{"formula": "Ga₀.₁₂₅In₀.₈₇₅As/GaP interface, (110) orientation, at the in-plane lattice constant of InP", "xc": "ML-HSE06 + spin-orbit coupling", "remark": "this method failed a lab check", "electron barrier from the first layer into the second [eV]": 0.3}
{"formula": "RuAsS", "sg": "P21/c", "case": "temperature: 300", "xc": "ML-r2SCAN meta-GGA", "mean lattice thermal conductivity with one isotope of each element at 300 K by the Boltzmann equation in r2SCAN [W/(m K)]": 34}